A fitted model's guesses (not calculations)

Calculations on HfRh3B in Pm-3m with ML-r²SCAN+rVV10 yield a bulk modulus of 247 GPa.

Calculations on crystalline Hf3ZrN4 on amorphous ZrO2 with ML-r2SCAN (remark: a learned potential made the glass; this method failed a lab check) yield an effective work function of 3.46 eV.

Calculations on the interface of β-(In₀.₁₂₅Ga₀.₈₇₅)₂O₃ with β-(Al₀.₃₇₅Ga₀.₆₂₅)₂O₃ on a (−201) β-Al₀.₂₅In₀.₂₅Ga₁.₅O₃ substrate with an ML model of a dielectric-dependent hybrid with spin–orbit coupling (remark: this method failed a lab check) yield a hole barrier from the first layer into the second of 0.17 eV.

Calculations on Fm-3m Co2MnSi(110) on P21/m V2O5(001) with ML-r²SCAN+rVV10 with HSE06 band edges (remark: this method failed a lab check) yield an electron barrier of 0.31 eV.

With ML-r2SCAN, we obtain for HfTa₂Cr₈Al in P3m1, no. 156 a formation energy of 0.08 eV per atom.

With ML-r2SCAN, we obtain for Hf₂NbAs in Cmcm, no. 63 a predicted band gap of 0.00 eV.

With ML-r²SCAN+rVV10 with HSE06 band edges, we obtain for 1L-Bi₂Te₃ supported on RhTe₂ (remark: this method failed a lab check) an electron barrier of -0.23 eV.

With ML-r²SCAN+rVV10 with HSE06 band edges, we obtain for monolayer BiOI on TaSe2 (remark: this method failed a lab check) an electron barrier of 0.76 eV.

With ML-r2SCAN, we obtain for one cobalt and one zinc atom with their lattice sites swapped in Y₄Co₃Zn in Pmm2, no. 25 (charge: 0) an energy to exchange two nearby atoms of 0.08 eV.

With ML-r²SCAN+U, we obtain for PrEuBi2O6 in Imm2 (remark: 4f levels left out) a predicted band gap of 0.53 eV.

With ML-r2SCAN, we obtain for Ca₂As₂O₇ in C2, no. 5 a formation energy of -2.26 eV per atom.

Calculations on Na₃Sr₃Bi₂N in P-62m, no. 189 with ML-r2SCAN yield an electronic permittivity by r2SCAN of 8.6.

With ML-r²SCAN+rVV10, we obtain for Ca₄Mg₈AgBi₂As₃N₃ in P4/mmm, no. 123 a plasma frequency of 2.42 eV.

With ML-r2SCAN, we obtain for Mg3Mn3N5 in P-1 a hole mass of 2.40 m_e.

Calculations on AlAs₂O₆ in P6₃, no. 173 with ML-r2SCAN yield an electronic permittivity by r2SCAN of 3.00.

Calculations on the Al₀.₉Nb₀.₁O₁.₆/GaN insulator-semiconductor interface with ML-r²SCAN with hybrid band edges (remark: a learned potential made the glass; this method failed a lab check) yield an electron barrier of 2.26 eV.

With ML-r2SCAN, we obtain for NbZn₃/InGaP₂(110) an interface energy of 0.84 J/m².

With ML-r2SCAN, we obtain for one iridium and one tellurium atom with their lattice sites swapped in Sc₇Ir₂Te₂ in Imm2, no. 44 (charge: 0) an energy to exchange two nearby atoms of 1.15 eV.

With ML-r2SCAN, we obtain for Tb₃Mo₂N₇ in Cc, no. 9 an electronic permittivity of 7.96.

With ML-r²SCAN with HSE06's shift, we obtain for glassy Ti₂₂.₇Si₅.₇Hf₅O₆₆.₇ (remark: a learned potential made the glass; this method failed a lab check) a predicted Tauc gap of 4.18 eV.

With ML-r²SCAN+rVV10, we obtain for amorphous Nb89Mg11 oxide (remark: a learned potential made the glass) a formation energy of -2.86 eV/atom.

Calculations on ScAu/6H-SiC(000-1) with ML-r²SCAN with HSE06 band edges (remark: this method failed a lab check) yield an electron barrier of 1.19 eV.

Calculations on rutile-type CoF₂ with ML-r2SCAN yield an electronic permittivity by r2SCAN of 2.63.

Calculations on a crystalline NbW/HfO₂ stack, interfacial oxygen 7 nm⁻² with ML-r2SCAN (remark: a learned potential made the glass) yield a unrelaxed work of separation of 3.00 J/m².